Approximate values from a learned model for known or invented materials (not first-principles results):

ML-r²SCAN gives In5Rh6As (Immm) a second-order elastic constant C66 of 70.4 GPa.
ML-r²SCAN predicts that CsMgSn (P4/nmm) has a second-order elastic constant C66 of 13.7 GPa.
ML-r2SCAN+U+rVV10 gives In4SbPd2RuF16 (Pm) a second-order elastic constant C66 of 16.7 GPa.
ML-r2SCAN+rVV10 gives NaCePS4 (Pnma) a second-order elastic constant C66 of 11.5 GPa.
ML-r²SCAN predicts that Y4In3Ga (P4/mmm) has a second-order elastic constant C66 of 48.0 GPa.
ML-r²SCAN gives Mn3CoPt12 (P4/mmm) a second-order elastic constant C66 of 114.7 GPa.
ML-r²SCAN gives La3Cu2P3Ir3Au (P4/nmm) a second-order elastic constant C66 of 81.3 GPa.
ML-r²SCAN predicts that Ba3Er2O5I2 (I4/mmm) has a second-order elastic constant C66 of 64.4 GPa.
ML-r²SCAN gives La6Zr12TiV2As6 (P4/mmm) a second-order elastic constant C66 of 53.2 GPa.
ML-r²SCAN gives Sc4Ni2Sn5 (P2/m) a second-order elastic constant C66 of 49.9 GPa.
ML-r²SCAN predicts that Sm3NiGe2 (Pnma) has a second-order elastic constant C66 of 52.8 GPa.
ML-r²SCAN gives La5Pd2Au (I4/mcm) a second-order elastic constant C66 of 10.1 GPa.
ML-r²SCAN gives LaPt5In2 (Immm) a second-order elastic constant C66 of 53.0 GPa.
ML-r²SCAN gives Ta4NiGa (I422) a second-order elastic constant C66 of 115.9 GPa.
ML-r²SCAN gives Hf2FeCoIr2Mn2 (P-4m2) a second-order elastic constant C66 of 54.1 GPa.
ML-r2SCAN+rVV10 gives Hf2Ti2NbRhF24 (Imm2) a second-order elastic constant C66 of 33.5 GPa.
ML-r2SCAN+rVV10 gives Ni5SiTe2 (I4/mmm) a second-order elastic constant C66 of 59.6 GPa.
ML-r2SCAN+U predicts that AlSi2Ni4PtSe2O16 (P-1) has a second-order elastic constant C66 of 57.3 GPa.
ML-r2SCAN+rVV10 and r2SCAN predicts that Cu2ZnSiS4 (Pmn21) has a second-order elastic constant C66 of 35.4 GPa.
ML-r2SCAN+U predicts that CuVO(PO4) (P2_12_12_1) has a second-order elastic constant C66 of 54.8 GPa.
ML-r²SCAN predicts that Sr5In4Ga6Te20 (Cccm) has a second-order elastic constant C66 of 16.0 GPa.
ML-r²SCAN predicts that CsMg4As3 (P4/mmm) has a second-order elastic constant C66 of 24.7 GPa.
ML-r2SCAN+rVV10 gives YVTeS3 (P-1) a second-order elastic constant C66 of 10.8 GPa.
ML-r2SCAN+rVV10 predicts that Sr2Ca2Sb2Se (I4/mmm) has a second-order elastic constant C66 of 20.8 GPa.